| Compound | Space group | Functional | Remark | Result |
|---|---|---|---|---|
| lithium metaborate (LiBO2) | #92 | ML-DFT-r2SCAN | - | energy of formation -2.5 eV per atom |
| ZrO2-La2O3-TiO2 glass (26.7 mol% TiO2 and 16.3 mol% La2O3, balance ZrO2) | - | ML-DFT-r2SCAN | a learned potential made the glass | static dielectric constant 25 |